Values estimated by a neural network for materials that may not exist (not calculations).

[an ML model of a dielectric-dependent hybrid with spin–orbit coupling] PbTiO3/SrHf0.75Sn0.25O3 interface, coherently strained to (001)-oriented KTaO3 (remark: this method failed a lab check): conduction band offset of SrHf0.75Sn0.25O3 with respect to PbTiO3 = 2.77 eV
[ML-r²SCAN+rVV10] monolayer PdSe2 on Cu(111): energy per unit area to separate the interface into unrelaxed slabs = 1.87 J/m²
[ML-r²SCAN] Fe7In2YGe2 in P422: bulk modulus B0 = 114 GPa
[ML-r²SCAN] Au5HfMg4 (201) in P4/mmm: workfunction = 3.99 eV
[ML-r²SCAN] Al5Se in C2/m: shear modulus of elasticity = 30.2 GPa
[ML-r²SCAN+rVV10] CuLaOSe in R-3m: me* = 0.65 m0
[ML-r²SCAN+U] Mn2La2RbCO8 in Immm: estimated band gap Eg = 0.77 eV
[ML-r²SCAN] Sr2Si in Fm-3m, (110) surface: surface energy σ = 0.60 J/m²
[ML-r²SCAN+rVV10] P-3m1 CaMg2Bi2(0001) on I41/a CaMoO4(001) (remark: this method failed a lab check): work of interfacial separation = 0.69 J/m²
[ML-DD-RSH-CAM] Li3AgSiO4 in I4_1/a, vacant O site (VO) (remark: further charges may be stable): charge-state transition level (+1/0) referenced to the VBM = 2.77 eV
[ML-r²SCAN] Al2VTi4CN2 in R3m: shear modulus of elasticity = 141 GPa
[ML-r²SCAN] glassy Hf15.5La10.1P5.4Ta2.7O66.3 (remark: a learned potential made the glass): ε(0) = 17.3
[ML-r²SCAN] FeNb6Ba3O19 in P1, 300 K: lattice thermal conductivity κ_pure of isotopically pure material = 2.12 W/m·K
[ML-r²SCAN+rVV10] amorphous In59Ta32P9 oxide (remark: a learned potential made the glass): ΔEf = -2.36 eV per atom
[ML-r²SCAN] Hf6VRh5 in Pmmn: formation enthalpy = -0.77 eV per atom
[ML-r²SCAN] Mo10Ti3C13 (01-18) in R-3m: workfunction = 4.26 eV
[ML-r²SCAN with HSE06 band edges] Ba3As2S6 in R3c, S-on-Ba antisite (SBa) (remark: further charges may be stable): charge-state transition level (0/−1) referenced to the VBM = 1.39 eV
[ML-r²SCAN] SnNiFeLa in F-43m: formation enthalpy = -0.15 eV per atom
[ML-r²SCAN] La3Si2O8Cl (021) in C2/c: ionization potential (IP) = 6.32 eV
[ML-r²SCAN] La5Sc in Pmmn: free-carrier plasma frequency = 2.69 eV
[ML-r²SCAN] Zn4SO3 in R3m: shear modulus of elasticity = 40.0 GPa
[ML-r²SCAN] HfZnCa2S5 in Cmc2_1 (remark: without LO-TO splitting): maximum zone-center phonon frequency (no LO-TO splitting) = 379 cm^-1
[ML-r²SCAN+rVV10] Ce2GeCl2 in P-3m1: effective hole mass = 10.4 m0
[ML-PBEsol] Th2GeAs in R-3m: shear modulus of elasticity = 49 GPa
[an ML model of a learned potential] glassy Si17.6Al15.4Ti2.9O64.1: density = 2.48 g/cm3
[ML-r²SCAN+rVV10] Sm3BiTe6 in Cm: bulk modulus B0 = 35.3 GPa
[ML-HSE06 with spin–orbit coupling] InAlP (In fraction 0.875)/Hg0.3125Zn0.3125Mg0.375Se interface, coherently strained to (110)-oriented InP (remark: this method failed a lab check): conduction band offset of Hg0.3125Zn0.3125Mg0.375Se with respect to In0.875Al0.125P = -0.29 eV
[ML-r²SCAN+rVV10] C20H32Cl9Cs3P4 in P1: effective hole mass = 15.5 m0
[ML-r²SCAN+D3] glassy AsSbTe (atomic ratio As:Sb:Te = 41:24:35) (remark: a learned potential made the glass): formation energy E_f = 0.08 eV per atom
[ML-r²SCAN] Pd with Br in solid solution (550 K): grain boundary segregation free energy = -0.78 eV
[ML-r²SCAN+rVV10 on a learned potential's paths] ScCsS2 in P6_3/mmc, migration of the S vacancy, ion charge: -2, path: the easiest: activation barrier for hopping = 1.21 eV
[ML-r²SCAN] GaYBa2O5 (101) in Cmce: surface energy σ = 1.00 J/m²